compound & space group & system & functional & remark & result \\
\hline
AuCu3 on GaN(000-1) & - & - & ML-r²SCAN with HSE06 band edges & this method failed a lab check & Φ$_{Bn}$ 2.25 eV \\
SiGe(100)–HfPt$_{3}$ interface & - & - & ML-r²SCAN with HSE06 band edges & this method failed a lab check & Φ$_{Bn}$ 0.72 eV \\
amorphous Y$_{0.71}$Ti$_{0.29}$O$_{1.645}$ & - & - & ML-r2SCAN meta-GGA & a learned potential made the glass & static dielectric constant ε$_{0}$ 20.7 \\
junction between In$_{0.125}$Al$_{0.6875}$Ga$_{0.1875}$As and GaAs$_{0.4375}$P$_{0.4375}$Sb$_{0.125}$, pseudomorphic on GaAs(001) & - & - & ML-HSE06+SOC & this method failed a lab check & valence-band edge of In$_{0.125}$Al$_{0.6875}$Ga$_{0.1875}$As above that of GaAs$_{0.4375}$P$_{0.4375}$Sb$_{0.125}$ -0.36 eV \\
Sr3AmRh2O9 & P-3m1 & - & ML-r2SCAN meta-GGA & - & ω$_{p}$ 1.40 eV \\
Ho3CuSiS7 & P63 & (0001) surface, from the bulk band edges & ML-r2SCAN meta-GGA & 4f levels left out & ionization potential 5.75 eV \\
amorphous As$_{25}$Ge$_{43}$Se$_{32}$ & - & - & an ML model of a learned potential & - & specific mass 4.71 g/cc \\
Al0.1875Ga0.8125N/In0.125Al0.3125Ga0.5625N on Cd0.1875Zn0.8125O(0001) & - & - & ML-HSE06+SOC & this method failed a lab check & conduction-band edge of In$_{0.125}$Al$_{0.3125}$Ga$_{0.5625}$N above that of Al$_{0.1875}$Ga$_{0.8125}$N -0.13 eV \\
bilayer BiMnSe$_{5}$ & - & - & ML-r²SCAN+rVV10 & this method failed a lab check & interfacial work of separation 0.370 J/m^2 \\
amorphous SiO$_{2}$/HfO$_{2}$ stack with an oxide layer whose cations are 50% dysprosium and 50% gadolinium & - & - & ML-r2SCAN meta-GGA & a learned potential made the glass; this method failed a lab check; the HfO2 is largely crystalline & change in threshold voltage -0.416 V \\
AlSb/In0.25Al0.75As0.8125Sb0.1875 on Ge(110) & - & - & ML-HSE06+SOC & this method failed a lab check & conduction-band edge of In$_{0.25}$Al$_{0.75}$As$_{0.8125}$Sb$_{0.1875}$ above that of AlSb 0.22 eV \\
Cs2SrP4O12 & I-4 & (110) surface, from the bulk band edges & ML-r2SCAN meta-GGA & - & ionization potential 7.14 eV \\
amorphous La46Sn35Al19 oxide & - & - & ML-r2SCAN meta-GGA & a learned potential made the glass & static dielectric constant ε$_{0}$ 18.1 \\
triclinic V$_{3}$O$_{4}$F$_{2}$ & P$\bar{1}$ & - & ML-r²SCAN+U & - & average electron effective mass 3.0 m₀ \\
P-4m2 InGaAs2(112) [zincblende (110)] on Cmcm BaPdS2(110) & - & - & ML-r²SCAN+rVV10 with HSE06 band edges & - & valence-band edge of InGaAs$_{2}$ above that of BaPdS$_{2}$ 0.67 eV \\
amorphous Te$_{0.51}$Ta$_{0.29}$Ti$_{0.2}$O$_{2.145}$ & - & - & ML-r²SCAN+rVV10 & a learned potential made the glass & gravimetric density 5.88 g/cc \\
CoAl(110) in contact with YVO$_{4}$(100) (zircon structure) & - & - & ML-r²SCAN+rVV10 & this method failed a lab check & ideal work of separation (W$_{sep}$) 0.92 J/m^2 \\
rhombohedral gallium selenide (GaSe$_{2}$) & R$\bar{3}$m & - & ML-r²SCAN+rVV10 & without LO-TO splitting & highest Γ-point phonon frequency 259 cm^-1 \\
KLiMgSiS4 & I-4 & - & ML-r²SCAN+rVV10 & - & average electron effective mass 0.56 m₀ \\
triclinic Al$_{5}$AsSe$_{4}$O$_{6}$ & P$\bar{1}$ & - & ML-r2SCAN meta-GGA & - & ΔH$_{f}$ -2.19 eV atom⁻¹ \\
monoclinic intermetallic Y$_{5}$FeMn & Cc & - & ML-r2SCAN meta-GGA & - & ΔH$_{f}$ 0.09 eV atom⁻¹ \\
a-Lu$_{0.6}$Zr$_{0.4}$O$_{1.24}$N$_{0.31}$/GaSb & - & - & ML-r²SCAN with hybrid band edges & a learned potential made the glass; this method failed a lab check & conduction band offset (Lu$_{0.6}$Zr$_{0.4}$O$_{1.24}$N$_{0.31}$ relative to GaSb) 1.85 eV \\
monoclinic Mo$_{2}$YSbO$_{9}$ & C2/c & $\mathrm{Zr_{Y}}$, at the defect's most favorable μ limit & ML-r²SCAN with HSE06 band edges & further charges may be stable & formation energy (E$_{F}$ = E$_{g}$/2) 0.16 eV \\
tetragonal barium strontium tin oxide (BaSrSnO$_{4}$) & I4/mmm & temp. 300 K & ML-r2SCAN meta-GGA & - & lattice contribution to thermal conductivity in the isotopically pure limit 3.9 W/(m·K) \\